MoSi2(110) contact to ML ZrSe2
functional: ML-r²SCAN+rVV10
unrelaxed work of separation: 0.90 J/m²

ZnPrAlO4 (Cmcm, No. 63)
functional: ML-r²SCAN
mean lattice thermal conductivity with one isotope of each element at 300 K by the Boltzmann equation in r2SCAN: 6.6 W/(m K)